Sr-terminated SrHfO₃(010) (orthorhombic perovskite type)–Rh(111) interface by ML-r2SCAN+rVV10 with HSE06 band edges => electron injection barrier 2.8 eV